These calculated values have been blurred a little, so none is exact

Crystal  Symmetry  System  Theory  Remark  Result
beta-Si3N4  P63/m  Ge on Si's site next to Ge on Si's site  approximate HSE06 hybrid DFT  -  binding energy of the complex (positive = bound) for EF at the VBM 0.06 eV
baddeleyite (zirconia)  -  Ca incorporated on the Zr sublattice next to Hf incorporated on the Zr sublattice (Ca_Zr–Hf_Zr)  approximate HSE06 hybrid DFT  -  binding energy of the complex (positive = bound) for Ca_Zr^{2-} + Hf_Zr^{0} -> (Ca_Zr-Hf_Zr)^{2-} 0.05 eV
o-hafnium oxide  Pca2_1, no. 29  Al incorporated on the Hf sublattice next to Ti incorporated on the Hf sublattice (Al_Hf–Ti_Hf)  approximate HSE06 hybrid DFT  Al_Hf–Ti_Hf(-8) may not be converged; some electrons of Al_Hf–Ti_Hf(-8) may be the host's own  binding energy of the complex (positive = bound) for Al_Hf^{-} + Ti_Hf^{2-} + 5 e⁻ -> (Al_Hf-Ti_Hf)^{8-} 0.07 eV
alpha-quartz silica  P3_221, no. 154  F incorporated on the O sublattice next to N incorporated on the O sublattice (F_O–N_O)  approximate HSE06 hybrid DFT  F_O–N_O(0) has rearranged away from the named sites  binding energy of the complex (positive = bound) for F_O^{+} + N_O^{-} -> (F_O-N_O)^{0} 3.7 eV